The numbers that follow are not calculations or measurements: all are machine-learned estimates of what the specified method would give. Some random noise has been added.

The value we adopt for the ML-estimated r2SCAN+rVV10 work of separation (relaxed, with the impurity staying on whichever surface gives the lower energy) of an interface holding 0.42 ML of B between Au(001) and rutile-type ZnF2(110) (remark: this method failed a lab check: a work of adhesion's change between two substrates) is 0.46 J/m2.
The ML-estimated r2SCAN+rVV10 result for the film-substrate work of separation (including relaxation, with the impurity remaining on the surface where it is more stable) of Al(001)/NaF(110) (rock salt structure) with C at 9.0 atoms per nm² between film and substrate (remark: this method failed a lab check: a work of adhesion's change between two substrates) is about 0.8 J/m2.
As for an overlayer of K(110) on calcium hexaboride-type LaB6(111) with Mn at 4.0 atoms per nm² at the buried interface (remark: not checked against measurements), the relaxed separation energy per unit area with ML-estimated r2SCAN comes out at 0.9 J/m².
Next is the interface between Cu(111) and AlF3(01-12) (rhombohedral trifluoride structure) containing 11.1 atoms of P per square nanometre (remark: not checked against measurements), where ML-estimated r2SCAN puts the relaxed interfacial work of separation at about 0.3 J/m2.
If ML-estimated r2SCAN is used for Ca(001) bonded to Ga2O3(100) (β-gallia structure) with 13.7 atoms of B per square nanometre in between (remark: not checked against measurements), the resulting relaxed separation work is 0.8 J/m².
Modelling the Pb(001)/LaB6(111) (calcium hexaboride structure) stack with 13.4 S atoms per square nanometre between the layers (remark: not checked against measurements) with ML-estimated r2SCAN, one finds that the relaxed film-substrate work of separation is 0.7 J/m².
Modelling TiN(001) on ε-TaN-type TaN(10-11) with Cl at 0.33 monolayer coverage between them (remark: this method has passed no lab check, and failed one on pairs that react) with ML-estimated r2SCAN+rVV10, one finds that the work of separation (relaxed, with the impurity staying on whichever surface gives the lower energy) is 1.02 J/m².
The relaxed separation work obtained with ML-estimated r2SCAN for a film of Pt(001) on wolframite-type InTaO4(010) with 1.3e15 atoms/cm² of B at the interface (remark: not checked against measurements) is about 2.11 J/m².
Within ML-estimated r2SCAN+rVV10, the film-substrate work of separation (including relaxation, with the impurity remaining on the surface where it is more stable) for Ni(111) in contact with Ti-ended 312 MAX-type Ti3AlC2(0001) across an interface containing 7.7e14 S atoms per square centimetre (remark: this method has passed no lab check, and failed one on pairs that react) comes to 2.4 J/m2.
Checked the ML-estimated r2SCAN relaxed work of adhesion for the CuAu(101)/SiC(10-10) (4H structure) interface with an amount of N equivalent to 0.80 ML (remark: not checked against measurements) and got 0.43 J/m².
System: Nb(110) on Ti-ended 211 MAX-type Ti2AlN(0001) with 5.2 S atoms per square nanometre trapped beneath the film (remark: not checked against measurements); functional: ML-estimated r2SCAN; relaxed work of adhesion: about 2.6 J/m².
Evaluating the impurity-modified work of separation for Ag(111) on B-ended aluminium diboride-type TiB2(0001) with a sheet density of 7.2e14 Cl atoms per cm² where the two meet (remark: not checked against measurements) with ML-estimated r2SCAN gives 0.1 J/m2.
The value we adopt for the ML-estimated r2SCAN+rVV10 relaxed separation work (lower of the values for leaving the impurity on the film or on the substrate) of the Sn(100)/Sc-ended ScB2(0001) (aluminium diboride structure) boundary decorated with 9.0e14 N atoms per square centimetre (remark: this method has passed no lab check, and failed one on pairs that react) is 1.8 J/m².
